Estimates for ideal, clean interfaces

## face-centered cubic Pt (100) deposited on TiSi₂ (001) (Fddd)
surrogate r2SCAN+rVV10 results
W_sep: 5.15 J/m2

## trigonal GeO₂ (011̄1) deposited on hexagonal AlN (101̄0)
surrogate r2SCAN+rVV10 results
W_sep: 1.71 J/m2

## cubic Ti₂C (111) deposited on hexagonal Nb₂GaC (0001)
surrogate r2SCAN+rVV10 results
W_sep: 5.66 J/m2

## rhombohedral NaErS₂ (0001) deposited on zircon-type HfSiO₄ (100)
surrogate r2SCAN+rVV10 results
W_sep: 0.42 J/m2